ML estimates for known or invented materials (not first-principles results)

- InGa4Mg (P6/mmm, no. 191): ML-DFT-r2SCAN interband ε2 (5 eV) 1.70